Surrogate-model predictions

Task: estimate the estimated HSE06 result for Al on Sn's site next to Hf on Sn's site in α-SnO [P4/nmm].
Answer: association energy (energy released on pairing) for (Al_Sn-Hf_Sn)^- from Al_Sn^- + Hf_Sn^0 0.06 eV

Task: estimate the ML-predicted HSE06 result for the arsenic-scandium pair (As_C–Sc_C) in carbon [Fd-3m, no. 227].
Answer: association energy (energy released on pairing) for neutral defects 3.84 eV

Q: What does ML-HSE06 give for carbon-vacancy-assisted migration of carbon-site rhenium in 4H-silicon carbide (doubly positive)?
A: The migration barrier is 5.02 eV.

Task: estimate the ML-estimated HSE06 result for Li on Ga's site next to Zr on Ga's site in wurtzite GaN [P63mc] (remark: shallow levels aren't counted).
Answer: (0/−) thermodynamic transition level below the conduction band edge 2.48 eV

Q: What does ML-estimated r2SCAN give for zinc-vacancy-assisted migration of zinc-site beryllium in zinc telluride (doubly negative)?
A: The migration barrier is 1.46 eV.

Task: estimate the surrogate HSE06 result for the boron-tantalum pair (B_Ga–Ta_Ga) in gallium(III) arsenide.
Answer: association energy (energy released on pairing) for neutral defects 0.09 eV

Q: What does estimated HSE06 give for the calcium-vacancy pair (Ca_Cd–V_Te) in cadmium telluride (remark: shallow levels aren't counted)?
A: The (2+/0) thermodynamic transition level below the conduction band edge is 0.47 eV.

Q: What does surrogate HSE06 give for the lutetium-sodium pair (Lu_Ce–Na_Ce) in ceria (cerium(IV) oxide) (remark: shallow levels aren't counted)?
A: The (2−/4−) thermodynamic transition level above the valence band edge is 1.6 eV.

Q: What does ML-estimated HSE06 give for the tungsten-carbon pair (W_Hf–C_i) in m-hafnium dioxide (remark: shallow levels aren't counted)?
A: The (2−/3−) thermodynamic transition level below the conduction band edge is 0.56 eV.

Task: estimate the ML-estimated HSE06 result for Ag on Y's site next to a vacancy of Y in cubic Y2O3 [Ia-3].
Answer: association energy (energy released on pairing) for (Ag_Y-V_Y)^- from Ag_Y^- + V_Y^0 1.22 eV

Q: What does ML-estimated HSE06 give for the phosphorus-fluorine pair (P_O–F_i) in beta-gallia [C2/m, no. 12]?
A: The association energy (energy released on pairing) for neutral defects is 2.62 eV.

Task: estimate the estimated HSE06 result for the tellurium-tellurium pair (Te_N–Te_N) in aluminum nitride.
Answer: association energy (energy released on pairing) for neutral defects 0.83 eV

Task: estimate the surrogate HSE06 result for the silver-vacancy pair (Ag_W–V_W) in 2H-tungsten diselenide (remark: shallow levels aren't counted).
Answer: (2−/3−) thermodynamic transition level above the valence band edge 1.34 eV

Task: estimate the estimated HSE06 result for the antimony-tin pair (Sb_Ga–Sn_In) in CuAu-I ordered In0.5Ga0.5As (an ordered alloy).
Answer: association energy (energy released on pairing) for neutral defects -0.58 eV

Q: What does surrogate r2SCAN give for Mn migration by the interstitial mechanism in Ge [Fd-3m] (diamond-cubic, charge +1)?
A: The migration barrier is 0.36 eV.

Task: estimate the ML-predicted HSE06 result for Na on Si's site next to a vacancy of O in HfSiO4 [I41/amd].
Answer: association energy (energy released on pairing) for (Na_Si-V_O)^3+ from Na_Si^+ + V_O^2+ 2.06 eV